A fitted model's guesses for possibly hypothetical materials (not calculations)

Crystal	Space group	Case	Method	Remark	Result
crystalline Hf₃YC₄ gate on a-ZrO₂	-	-	ML-r²SCAN	a learned potential made the glass; this method failed a lab check	effective gate work function φm,eff 3.6 eV
amorphous Co47Zn37Pt16	-	-	ML-r²SCAN	a learned potential made the glass	formation energy per atom (E_form) 0.0 eV atom⁻¹
Si₁₋ₓGeₓ (x = 0.46875)/Hg₀.₄₃₇₅Zn₀.₅₆₂₅S₀.₈₇₅Se₀.₀₆₂₅Te₀.₀₆₂₅ interface on a (110) Ge substrate	-	-	ML-HSE06 with spin–orbit coupling	this method failed a lab check	conduction band step from Si₀.₅₃₁₂₅Ge₀.₄₆₈₇₅ to Hg₀.₄₃₇₅Zn₀.₅₆₂₅S₀.₈₇₅Se₀.₀₆₂₅Te₀.₀₆₂₅ -0.5 eV
amorphous Ga70Zr15Co8B7 oxide	-	-	ML-r2SCAN with HSE06's shift	a learned potential made the glass; this method failed a lab check	predicted Tauc bandgap Eg 4.2 eV
Co₄InAlS₄	I4/mmm	-	ML-r²SCAN	-	compression modulus 63 GPa
crystalline Zr₃ScN₄ gate on a-HfSiO₄	-	-	ML-r²SCAN	a learned potential made the glass	unrelaxed W_sep 1.4 J m-2
RhSb–F-terminated diamond(110) interface	-	-	ML-r²SCAN	-	interface energy per unit area -3.8 J m-2
Ga2TeSe2	Cc	Te on Ga's site, in the growth that favours it most	ML-r2SCAN+rVV10 with HSE06 band edges	further charges may be stable	formation energy for EF in the middle of the band gap 1.9 eV
amorphous Sb72N28 oxynitride with 35% N	-	-	ML-r2SCAN+rVV10	a learned potential made the glass	density (d) 5.2 g/cc
(0001)-oriented Fe₃₀Pt₃Co₁₀ surface	R-3m	-	an ML model of the study of adsorption in HSE06 (starting from r2SCAN+rVV10's structures)	-	hydrogen adsorption energy calculated with the HSE06 hybrid functional -0.6 eV
amorphous Ti60Nb40 oxide	-	-	ML-r2SCAN+rVV10	a learned potential made the glass	formation energy per atom (E_form) -3.1 eV atom⁻¹
amorphous 49Al₂O₃·31Ga₂O₃·20Sc₂O₃	-	-	ML-HSE06	a learned potential made the glass	predicted Eg including tail states 4.9 eV
β-AlGaO₃/β-Ga₂O₃ interface on a (−201) β-In₀.₂₅Ga₁.₇₅O₃ substrate	-	-	an ML model of a dielectric-dependent hybrid with spin–orbit coupling	this method failed a lab check	conduction band step from β-AlGaO₃ to β-Ga₂O₃ -0.8 eV
Y2AuZn4Al3	P-4m2	-	ML-r²SCAN	-	ωp 5.2 eV
GeNb₂O₆	Cc	point defect As_O	an ML model of the study of a defect (r2SCAN, against HSE06's band edges, with one trapped carrier's self-interaction removed)	further charges may be stable	E_form (mid-gap Fermi level, growth conditions favoring the defect) 2.5 eV
Tl₁₂Ti₅Lu₂Te₂I₂O₁₆	P2₁/m	-	ML-HSE06	-	predicted band gap 1.7 eV
(110)-oriented ZrNb₂O₆ surface	P4₂/mnm	from the bulk band edges	ML-r²SCAN	-	valence band maximum below the vacuum level 4.6 eV
DyMoAs3	R-3	(2-1-13) surface	ML-r²SCAN	-	surface energy per unit area 0.8 J m-2
NiHgF₅	C2/c	-	ML-r2SCAN+U	-	hole effective mass 1.7 m0
AgTa gate on a-ZrO₂, with 4.5 interfacial O atoms per nm²	-	-	ML-r²SCAN	a learned potential made the glass	unrelaxed W_sep 2.9 J m-2
Sb2XeF14	P-1	-	ML-HSE06	-	predicted band gap 4.6 eV
amorphous Sb93Sc7 oxide	-	-	ML-r²SCAN	a learned potential made the glass	formation energy per atom (ΔEf) -1.9 eV atom⁻¹
amorphous Ga76Sr15Ta9 oxide	-	-	ML-r²SCAN	a learned potential made the glass	formation energy per atom (ΔEf) -2.5 eV atom⁻¹
LiNb3O8	P21/c	-	ML-r²SCAN	-	compression modulus 107 GPa